Crystal	Symmetry	System	Theory	Remark	Result
amorphous 85TiO₂·15SiO₂	-	-	ML-r²SCAN+rVV10	a learned potential made the glass	gravimetric density 3.6 g/cc
monolayer GaSe on VS2	-	-	ML-r²SCAN+rVV10 with HSE06 band edges	this method failed a lab check	barrier height Φ_Bn 2.1 eV
titanium rhodium platinum germanide TiRhPtGe	I4̄m2	-	ML-r2SCAN	-	ħω_p 2.6 eV
cesium gold oxide Cs₃AuO₂	P2₁/c	-	ML-r²SCAN+rVV10	-	CBM effective mass 0.9 mₑ
GeTe₂	I4̄2d	-	ML-r2SCAN	-	CBM effective mass 0.4 mₑ
KMnPuBr6	P-31c	-	ML-r²SCAN+U+rVV10	-	estimated E_gap 1.8 eV
SAsSe	P4̄2₁m	-	ML-r²SCAN+rVV10	-	shear modulus 9 GPa
Y₂HfTe₄S	Pnma	-	ML-r²SCAN+rVV10	-	formation energy per atom -1.5 eV atom⁻¹
PbTi₀.₅Sn₀.₅O₃/PbGe₀.₂₅Ti₀.₇₅O₃ heterojunction grown on KTaO₃(001)	-	-	an ML model of a dielectric-dependent hybrid+SOC	this method failed a lab check	valence-band offset (PbSn₀.₅Ti₀.₅O₃ minus PbTi₀.₇₅Ge₀.₂₅O₃) -0.2 eV
BaAg2As2SeS6	P63mc	-	ML-r2SCAN	-	K_0 29 GPa
(001)-oriented ordered Hf₀.₅Zr₀.₅O₂ surface	I4₁/a	-	ML-r2SCAN	-	E_vac − E_VBM 7.7 eV
barium palladium boride Ba₂PdB	P2₁/m	(001) slab	ML-RPBE	-	DFT (RPBE) adsorption energy for N* -0.4 eV
K3Fe2Se4	Pnma	Fe vacancy, in the growth that favours it most	ML-r²SCAN+rVV10 with HSE06 band edges	further charges may be stable	defect formation energy E^f for a mid-gap Fermi level 1.0 eV
manganese chloride Mn₂Cl₇	C2/c	-	ML-HSE06	-	estimated E_gap 0.8 eV
MnS₂Ti₄N₉	P3̄	-	ML-r2SCAN	-	K_0 134 GPa
Rb2MoI2Cl4	P21/m	-	ML-HSE06	-	estimated E_gap 1.1 eV
Pnma IrGe(001)/I4̄2m Ag₂BaGeS₄(001)	-	-	ML-r²SCAN+rVV10 with HSE06 band edges	this method failed a lab check	barrier height Φ_Bn 0.8 eV
crystalline Ni3Mo on amorphous HfO2	-	-	ML-r2SCAN	a learned potential made the glass; this method failed a lab check	eWF 4.4 eV
amorphous Si59B41 oxynitride with 50% N	-	-	ML-r²SCAN+rVV10	a learned potential made the glass	E-modulus 118 GPa
Y-Pd-Ag compound Y₅Pd₂Ag	I4/mcm	-	ML-r2SCAN	-	estimated E_gap 0.0 eV
(0001)-oriented YMnSeO₆ surface	P3̄1c	from the bulk band edges	ML-r²SCAN+U	-	E_vac − E_VBM 5.1 eV
La-Pd-Al compound La₃Pd₃Al	Cmcm	-	ML-r2SCAN	-	K_0 73 GPa
Fm-3m NbN(100) on P63/mmc Mg(10-11)	-	-	ML-r²SCAN+rVV10	this method failed a lab check	ideal work of separation (W_sep) 1.5 J/m²
Ga	P6₃/mmc	dilute Si dopant	ML-r2SCAN	-	solution energy E_sol (elemental solute reference) 0.7 eV